# A fitted model's guesses for materials that may not exist (not first-principles results)

PbGe0.5Hf0.5O3/Sr0.5Pb0.5Sn0.25Ti0.75O3 heterojunction, (001) orientation, at the in-plane lattice constant of KTaO3
functional: an ML model of a dielectric-dependent hybrid+SOC
remark: this method failed a lab check
VBO (PbHf0.5Ge0.5O3 − Sr0.5Pb0.5Sn0.25Ti0.75O3): -0.04 eV

Ru2MnSn in I4/mmm
functional: ML-r²SCAN
bulk modulus: 203 GPa

BaTi0.25Hf0.75O3/KTaO3 heterojunction, (001) orientation, at the in-plane lattice constant of KTaO3
functional: an ML model of a dielectric-dependent hybrid+SOC
remark: this method failed a lab check
CBO (KTaO3 − BaHf0.75Ti0.25O3): -0.72 eV

amorphous Zr–B–Si–O (22.1 at.% Zr, 7.3 at.% B, 5.2 at.% Si and 65.5 at.% O)
functional: ML-r²SCAN with HSE06's shift
remark: a learned potential made the glass; this method failed a lab check
estimated Tauc gap: 5.31 eV